Properties predicted by machine learning for possibly hypothetical materials (not calculations):

an ML model of a dielectric-dependent hybrid + SOC run on NaNbO3/Ba0.5Sr0.5TiO3 heterojunction on SrTiO3(001) (remark: this method failed a lab check) finished: E_v(first layer) - E_v(second layer) = -0.43 eV
ML-r²SCAN run on amorphous Co0.47Y0.31Si0.1B0.12 (remark: a learned potential made the glass) finished: mass density = 6.05 g cm⁻³
ML-r2SCAN+rVV10 run on Li2PbSe3 in P42/mmc finished: ΔE_f = -0.78 eV atom⁻¹
ML-r²SCAN run on Zr2GeO in #2, (010) face finished: work function φ = 3.34 eV
ML-r²SCAN run on Zr3RhIrAuLi3 in #191 finished: K_0 = 108 GPa
ML-HSE06 + SOC run on Si0.5Ge0.4375Sn0.0625/Si on Si(001) (remark: this method failed a lab check) finished: E_v(first layer) - E_v(second layer) = 0.68 eV
ML-r2SCAN+rVV10 run on YGa3Sb4 in #215, (210) face finished: surface energy γ = 0.65 J/m2
ML-r²SCAN run on Sb in Cu at 750 K finished: ΔG_seg (bulk → GB) = -0.71 eV
ML-HSE06 run on amorphous Si53Y35Sc12 oxide (remark: a learned potential made the glass) finished: predicted bandgap with tail states = 5.75 eV
ML-r2SCAN+rVV10 run on BL LuCuP2Se6 (remark: this method failed a lab check) finished: W_sep = 0.265 J/m2
ML-r2SCAN+rVV10 run on BiInTeS2 in #11 finished: m_h = 0.80 m0
ML-r2SCAN with HSE06's shift run on amorphous Si32Ge7Te61 (remark: a learned potential made the glass; this method failed a lab check) finished: predicted Tauc gap = 1.10 eV
ML-r2SCAN+D3 run on amorphous Ge0.27Te0.38Se0.35 (remark: a learned potential made the glass) finished: predicted gap without tail states = 1.20 eV
ML-r²SCAN run on KSnBrF2 in P21/m finished: predicted VBM–CBM gap = 3.70 eV
ML-r2SCAN+rVV10 run on In3AlSb4 in P-43m finished: shear modulus G = 24.6 GPa
ML-r2SCAN+rVV10 run on Rb2S5(001) deposited on Sr2PdO3(001) (remark: this method failed a lab check) finished: ideal work of separation = 0.41 J/m2
ML-r2SCAN+rVV10 run on Rb2KAu3As2 in #166, (01-12) face finished: surface energy γ = 0.47 J/m2
ML-r²SCAN run on a-HfO2 covered by Al3Cd (remark: a learned potential made the glass; this method failed a lab check) finished: effective metal work function = 3.43 eV
ML-r²SCAN run on CoFeAs2 in #58 finished: ΔE_f = -0.14 eV atom⁻¹
ML-r²SCAN run on Zr2TaSnC2 in #194 finished: shear modulus G = 112 GPa
ML-r2SCAN+rVV10 run on NaF(100) deposited on InPO4(011) (remark: this method failed a lab check) finished: ideal work of separation = 0.58 J/m2
ML-r2SCAN+rVV10 run on La2BiO2(103) deposited on NbAs(001) (remark: this method failed a lab check) finished: ideal work of separation = 2.33 J/m2
ML-r²SCAN run on Ti3CuGa3Mg2 in #139 finished: plasma frequency = 2.78 eV
ML-r²SCAN run on amorphous As43Ru33La24 oxynitride with 27% N (remark: a learned potential made the glass) finished: ΔE_form = -1.90 eV atom⁻¹
ML-r2SCAN+rVV10 run on amorphous Y83Ba12B5 oxynitride with 47% N (remark: a learned potential made the glass) finished: per-atom formation energy = -2.59 eV atom⁻¹
ML-r²SCAN run on Ni2Zn2F7 in #2 finished: K_0 = 90 GPa
ML-r2SCAN+rVV10 run on Ag3Hg2In3Se8 in #81 finished: Tr(κ_L)/3 of the isotopically pure material at 300 K (BTE, r2SCAN functional) = 0.39 W/m·K
ML-r2SCAN+rVV10 run on KAu4GaMn2As in #129 finished: shear modulus G = 18.9 GPa
ML-r²SCAN run on Re (rhenium) in #194, isolated B solute atom finished: enthalpy of solution from the pure element = 0.44 eV
ML-PBEsol run on Zr8Zn4CN3 in #164 finished: ΔE_f = -0.97 eV atom⁻¹
ML-r2SCAN+rVV10 with HSE06 band edges run on I4/mmm In(101) on R-3 ZnPtF6(01-12) (remark: this method failed a lab check) finished: n-type barrier height = 0.86 eV
ML-HSE06 + SOC run on In0.5625Ga0.4375As/InP on In0.25Ga0.75As(110) (remark: this method failed a lab check) finished: E_v(first layer) - E_v(second layer) = 0.46 eV